{"formula": "Mg₅Ni₆Zn", "sg": "Immm, #71", "xc": "ML-r2SCAN", "density of states at the Fermi level [per eV per atom]": 0.32}